ML-r²SCAN gives Pb and Mo on each other's sites in MoPb2B4 (Immm) (charge: 0) an energy to exchange two nearby atoms of 4.16 eV.